Machine-learning estimates, not calculations

With ML-estimated HSE06, we obtain for the 1NN complex of La at a site normally held by Zn with the Mg_Zn substitutional defect in wurtzite ZnO (P63mc) a binding energy for E_F pinned at mid-gap of 0.02 eV.

With ML-hybrid DFT (HSE06), we obtain for the complex formed by vanadium at an interstitial site and chlorine at an interstitial site in zinc-blende GaP a binding energy of the complex for neutral defects (> 0 is attractive) of 1.64 eV.

With ML-estimated HSE06, we obtain for C on the Ga sublattice paired with O at an interstitial site at nearest-neighbour distance in wurtzite GaN a pair binding energy (C_Ga(+2) + O_i(+1) → C_Ga–O_i(+3)) of 1.25 eV.

Calculations on a complex of selenium on the oxygen site and a vacant oxygen site in rutile TiO2 (P42/mnm) with ML-estimated HSE06 yield a pair binding energy at total charge +4 of 0.4 eV.

Calculations on a single Na atom replacing Ga with Cl at a site normally held by O as its nearest neighbour in β-Ga2O3 with ML-predicted HSE06 yield a binding energy for Cl_O(+1) + Na_Ga(-2) → Cl_O–Na_Ga(-1) of 1.29 eV.

With ML-HSE06, we obtain for Ga occupying one Sn site immediately neighbouring C substituting for O in rutile SnO2 (P42/mnm) an energy lowering upon pairing, C_O(+4) + Ga_Sn(-1) → C_O–Ga_Sn(+3) of 2.92 eV.

With ML-estimated HSE06, we obtain for the 1NN complex of an interstitial Fe atom with one Sn atom in place of a host Si atom in diamond cubic Si a charge-neutral pair binding energy of -0.01 eV.

With ML-HSE06, we obtain for one F atom in place of a host O atom immediately neighbouring La occupying one Zn site in InGaZnO4 (P2/m) (an ordered alloy) a binding energy (positive if they attract) (between neutral defects) of -0.19 eV.